a-Be2Nb2O7–GaN interface by ML-r2SCAN with hybrid band edges (remark: a learned potential made the glass; this method failed a lab check) => conduction-edge offset (Be2Nb2O7 relative to GaN) 1.06 eV
a-Zr0.8Be0.2Se1.8–4H-SiC interface by ML-r2SCAN with hybrid band edges (remark: a learned potential made the glass; this method failed a lab check) => conduction-edge offset (Zr0.8Be0.2Se1.8 relative to 4H-SiC) 0.20 eV